Estimated by a model fitted to DFT

monoclinic HfO2, single Fe interstitial in the first coordination shell of substitutional Cu on the Hf site | estimated HSE06 | association energy for Cu_Hf(-2) + Fe_i(+1) → Cu_Hf–Fe_i(-1) 2.17 eV